Estimated by a model fitted to DFT

Task: estimate the ML-estimated r2SCAN+rVV10 result for trigonal CaMg₂Bi₂(101̄1) on a hexagonal BeO(112̄0) substrate.
Answer: work per unit area to separate the interface into two free surfaces 0.39 J m⁻²

Q: What does ML-estimated r2SCAN+rVV10 give for rhombohedral Bi(011̄2) on an orthorhombic BaPd(010) substrate?
A: The work per unit area to separate the interface into two free surfaces is 1.22 J m⁻².

Task: estimate the ML-estimated r2SCAN+rVV10 result for Li₃PO₄(010) covered by Bi(0001) (remark: this method failed a lab check: a work of adhesion's change between two substrates).
Answer: reversible work per unit area to separate the interface into two free surfaces 0.26 J m⁻²

Q: What does ML-estimated r2SCAN+rVV10 give for hexagonal Re(101̄1) on a tetragonal Hf₂Ge(101) substrate?
A: The work per unit area to separate the interface into two free surfaces is 4.99 J m⁻².

Q: What does ML-estimated r2SCAN+rVV10 give for cubic Nb₃Ge(110) on a cubic Bi₄Si₃O₁₂(110) substrate (remark: this method failed a lab check: work of separation)?
A: The work per unit area to separate the interface into two free surfaces is 2.9 J m⁻².

Task: estimate the ML-estimated r2SCAN+rVV10 result for β-Mo₂N(001) on a tetragonal PtS(001) substrate (remark: this method failed a lab check: work of separation).
Answer: work per unit area to separate the interface into two free surfaces 2.09 J m⁻²

Task: estimate the ML-estimated r2SCAN+rVV10 result for cubic BaTe(100) on a cubic ZnS(110) substrate.
Answer: work per unit area to separate the interface into two free surfaces 0.37 J m⁻²

Q: What does ML-estimated r2SCAN+rVV10 give for PbFCl-type BaHBr(001) on an orthorhombic AgCu₂PS₄(110) substrate?
A: The work per unit area to separate the interface into two free surfaces is 0.22 J m⁻².

Q: What does ML-estimated r2SCAN+rVV10 give for R-3c InBO3(10-11) on P3121 GaPO4(10-10)?
A: The work per unit area to separate the interface into two free surfaces is 1.61 J m⁻².

Task: estimate the ML-estimated r2SCAN+rVV10 result for Im-3m Na(110) on P-6m2 ZrTe(11-20).
Answer: work per unit area to separate the interface into two free surfaces 0.68 J m⁻²

Q: What does ML-estimated r2SCAN+rVV10 give for Fm-3m ZrC(100) on Imm2 SrSi6N8(100) (remark: this method failed a lab check: work of separation)?
A: The work per unit area to separate the interface into two free surfaces is 2.54 J m⁻².

Task: estimate the ML-estimated r2SCAN+rVV10 result for Fm-3m YSb(100) on Im-3m Li(100).
Answer: work per unit area to separate the interface into two free surfaces 1 J m⁻²

Task: estimate the ML-estimated r2SCAN+rVV10 result for C15 YNi₂(110) on a monoclinic ZnWO₄(010) substrate (remark: this method failed a lab check: work of separation).
Answer: work per unit area to separate the interface into two free surfaces 1.87 J m⁻²

Q: What does ML-estimated r2SCAN+rVV10 give for orthorhombic ZrPtGe(100) on a bcc V(100) substrate?
A: The work per unit area to separate the interface into two free surfaces is 3.82 J m⁻².

Task: estimate the ML-estimated r2SCAN+rVV10 result for hexagonal Hf₂S(0001) on a rock-salt InTe(111) substrate.
Answer: work per unit area to separate the interface into two free surfaces 2.55 J m⁻²

Task: estimate the ML-estimated r2SCAN+rVV10 result for orthorhombic PtGe₂(110) on an orthorhombic Y₃Ge₅(001) substrate.
Answer: work per unit area to separate the interface into two free surfaces 1.74 J m⁻²

Task: estimate the ML-estimated r2SCAN+rVV10 result for CsCl-type NdZn(100) on a β-W(100) substrate.
Answer: work per unit area to separate the interface into two free surfaces 3.99 J m⁻²

Q: What does ML-estimated r2SCAN+rVV10 give for rhombohedral LaAlO₃(0001) on a trigonal SrSb₂O₆(112̄0) substrate?
A: The work per unit area to separate the interface into two free surfaces is 2.18 J m⁻².

Task: estimate the ML-estimated r2SCAN+rVV10 result for Pm-3m TmTl(111) on P63/mmc Be(10-10).
Answer: work per unit area to separate the interface into two free surfaces 2.24 J m⁻²

Q: What does ML-estimated r2SCAN+rVV10 give for cubic LaSn₃(100) on a δ-Ni₂Si(001) substrate?
A: The work per unit area to separate the interface into two free surfaces is 2.5 J m⁻².

Task: estimate the ML-estimated r2SCAN+rVV10 result for Zr-terminated SrZrO₃(101) covered by In(101) (remark: this method failed a lab check: a work of adhesion's change between two substrates).
Answer: reversible work per unit area to separate the interface into two free surfaces 0.72 J m⁻²

Task: estimate the ML-estimated r2SCAN+rVV10 result for rhombohedral Bi(0001) on a monoclinic YNbO₄(010) substrate (remark: this method failed a lab check: work of separation).
Answer: work per unit area to separate the interface into two free surfaces 0.33 J m⁻²

Q: What does ML-estimated r2SCAN+rVV10 give for monoclinic CoGe(110) on a tetragonal Cu₂ZnGeS₄(001) substrate (remark: this method failed a lab check: work of separation)?
A: The work per unit area to separate the interface into two free surfaces is 1.06 J m⁻².

Q: What does ML-estimated r2SCAN+rVV10 give for orthorhombic W₂C(101) on a cubic PtAl(111) substrate?
A: The work per unit area to separate the interface into two free surfaces is 4.4 J m⁻².